Estimated by a model fitted to DFT

According to ML-r²SCAN+rVV10, the monoclinic MoO2(10-1)/orthorhombic SrSn(010) interface has a work of separation of 1.46 J/m2.
At the ML-r²SCAN+rVV10 level, the hexagonal Pt2B(0001)/NaCl-type HoAs(100) interface shows a work of separation of 2.32 J/m2.
According to ML-r²SCAN+rVV10, the hexagonal Zr(0001)/tetragonal NbP(001) interface has a work of separation of 4.3 J/m2.
At the ML-r²SCAN+rVV10 level, the hexagonal MnSb(10-10)/CsCl-type HoRh(110) interface shows a work of separation of 2.11 J/m2.
At the ML-r²SCAN+rVV10 level, P63/mmc PtSn(10-10) on R-3m NaYS2(10-14) (remark: this method failed a lab check: work of separation) shows a work of separation of 0.75 J/m2.
According to ML-r²SCAN+rVV10, Pnma IrSi(010) on P-3m1 CaMg2Sb2(0001) (remark: this method failed a lab check: work of separation) has a work of separation of 1.47 J/m2.
At the ML-r²SCAN+rVV10 level, the orthorhombic Pd3Te2(010)/cementite-type Cr3C(010) interface shows a work of separation of 3.64 J/m2.
At the ML-r²SCAN+rVV10 level, the hexagonal VB2(10-11)/β-Co(110) interface shows a work of separation of 3.87 J/m2.
At the ML-r²SCAN+rVV10 level, the orthorhombic PtGe2(110)/Pu2C3-type Y2C3(110) interface shows a work of separation of 2.1 J/m2.
According to ML-r²SCAN+rVV10, Fm-3m TiC(100) on P63/mmc Hf(10-10) has a work of separation of 3.85 J/m2.
At the ML-r²SCAN+rVV10 level, the hexagonal Pm(0001)/hexagonal ZnS(10-10) [4H polytype] interface (remark: this method failed a lab check: work of separation) shows a work of separation of 2.1 J/m2.
According to ML-r²SCAN+rVV10, the orthorhombic AuSn4(001)/tetragonal TaO2(100) interface has a work of separation of 0.5 J/m2.
At the ML-r²SCAN+rVV10 level, the tetragonal ZrS(001)/body-centered cubic K(100) interface shows a work of separation of 0.4 J/m2.
According to ML-r²SCAN+rVV10, the orthorhombic MoP2(111)/cubic NaCl(100) interface (remark: this method failed a lab check: work of separation) has a work of separation of 0.3 J/m2.
According to ML-r²SCAN+rVV10, the C49 ZrSi2(010)/cubic ZrB12(100) interface has a work of separation of 4.2 J/m2.
According to ML-r²SCAN+rVV10, the PbFCl-type LaSF(001)/orthorhombic LaOS(111) interface has a work of separation of 0.56 J/m2.
According to ML-r²SCAN+rVV10, the cubic TiN(100)/hexagonal YCuO2(11-22) interface (remark: this method failed a lab check: work of separation) has a work of separation of 1.46 J/m2.
At the ML-r²SCAN+rVV10 level, the CaF2-type NiSi2(110)/β-Mn-type Mo3Al2C(110) interface shows a work of separation of 3.08 J/m2.
At the ML-r²SCAN+rVV10 level, the orthorhombic Mo2C(101)/rhombohedral InSe(0001) interface (remark: this method failed a lab check: work of separation) shows a work of separation of 1.47 J/m2.
At the ML-r²SCAN+rVV10 level, the cubic Fe(110)/tetragonal Mo5Si3(110) interface shows a work of separation of 4.58 J/m2.
At the ML-r²SCAN+rVV10 level, the hexagonal Pt2Ge(10-10)/CrVO4-type InVO4(010) interface (remark: this method failed a lab check: work of separation) shows a work of separation of 1.15 J/m2.
According to ML-r²SCAN+rVV10, the tetragonal Ni3P(110)/trigonal Ge2Sb2Te5(0001) interface (remark: this method failed a lab check: work of separation) has a work of separation of 0.99 J/m2.
According to ML-r²SCAN+rVV10, R-3c LaAlO3(11-20) on I-42d CuInS2(110) has a work of separation of 1.26 J/m2.
According to ML-r²SCAN+rVV10, the tetragonal Hf3Si2(110)/orthorhombic Zr2Se(110) interface has a work of separation of 3.78 J/m2.